Estimated by a model fitted to DFT

With ML-HSE06, we obtain for substitutional B on the Al sublattice next to B replacing an Al atom in α-Al2O3 a reaction energy gain for B_Al(+1) + B_Al(+1) → B_Al–B_Al(+2) of 0.81 eV. With ML-HSE06, we obtain for the 1NN complex of a single Re atom replacing Hf with a single Nb atom replacing Hf in monoclinic HfO2 a binding energy when E_F lies at the conduction band's bottom of -0.25 eV. Calculations on C replacing an O atom next to a Se_O substitution in monoclinic ZrO2 with ML-predicted HSE06 yield a pair binding energy (C_O(+6) + Se_O(+2) → C_O–Se_O(+8)) of -0.83 eV. With estimated HSE06, we obtain for a K atom occupying a Si site next to interstitial O in 4H-SiC an energy released by the reaction K_Si(-3) + O_i(0) → K_Si–O_i(-3) of 0.94 eV. Calculations on a Mg_Ga substitution paired with an extra, interstitial Cl atom in β-Ga2O3 with ML-predicted HSE06 yield an association energy for Mg_Ga(0) + Cl_i(+1) → Mg_Ga–Cl_i(+1) of 0.73 eV. Calculations on substitutional Sc on the Hf site and substitutional Ca on the Hf site side by side in Hf0.5Zr0.5O2 in hafnia's polar orthorhombic form, with Hf and Zr in alternate (001) planes with ML-HSE06 yield an association energy for Ca_Hf(-2) + Sc_Hf(-1) → Ca_Hf–Sc_Hf(-3) of -0.28 eV. Calculations on a Fe interstitial beside Ge in place of one Ga atom in wurtzite GaN with ML-predicted HSE06 yield a binding energy at E_F = the valence band's top of -1.28 eV. With surrogate HSE06, we obtain for zinc at a silicon site beside substitutional aluminum on the silicon sublattice in alpha-quartz SiO2 a binding energy (positive if they attract) (between neutral defects) of 1.19 eV. Calculations on substitutional S on the N sublattice beside N at a B site in hexagonal BN with ML-predicted HSE06 yield a binding energy of the neutral pair of 3.18 eV. With ML-HSE06, we obtain for Sb on the Si site paired with a Cu atom at an interstitial site in Si-I a complex binding energy for total charge +1 of 0 eV. Calculations on a nearest-neighbor pair of a N atom occupying an As site and a Cl_As substitution in zinc-blende GaAs with ML-predicted HSE06 yield an energy lowering upon pairing, Cl_As(0) + N_As(0) → Cl_As–N_As(0) of 0.38 eV.